Estimates, from a fitted model

compound | ML-estimated E_g [eV]
Ag2TiRb2Se4: 1.90
RbN: 1.43
Ba0.95Ag0.05Yb2CoO5: 2.89
Sr3Sn1.3Bi1.7Se8: 1.08
BaK(BS2)3: 3.41
Sn0.38Ge0.62Se: 0.96
CrBa3Se6: 0.78
PrTaMn3O7: 2.69
Ba1.92Sr0.08ZnOsO6: 0.82
Ho0.68Ca0.32MnO3: 1.45
Yb2Te3: 0.86
B2Ru2O7: 1.49
CsHf0.75W1.25O6: 3.62
MgSrSiSe4: 3.21
Ga0.8Al1.2O3: 6.70
Cd2GeS4: 2.67
Tl2Be3Se4: 2.20
Bi3Zn4ScO10: 2.84
K0.15Cu0.85FeS2: 0.62
Ce2K2Sb2S9: 1.77
Ga0.9In0.1As: 1.26
Hg6Se5Cl2: 1.93
Pb0.4Ca0.288Ba0.012Sr0.3MoO4: 3.50
TcCs2Cl6: 2.36
Li2Hg3Ge2Se8: 1.64
Tl0.1Rb1.9PtF6 (space group P4/mnc): 3.10
Eu0.75Ca0.25O: 1.27
Gd1.8Sm0.2FeCrO6: 1.95
Sr0.02Pb0.98F2: 5.79
NaBr15 (space group Imma): 2.04
Sn3CdK2Se2S6: 2.28
Ge0.75C0.25: 0.98